According to ML-r2SCAN+rVV10, P-3m1 Pr2O3(0001) on P63mc AlN(11-20) (remark: this method failed a lab check) has a work of separation W<sub>sep</sub> of 2.53 J m⁻².
According to ML-r2SCAN+rVV10, an AuI (001)/hexagonal Si<sub>3</sub>N<sub>4</sub> (10-10) junction (remark: this method failed a lab check) has a work of separation W<sub>sep</sub> of 0.39 J m⁻².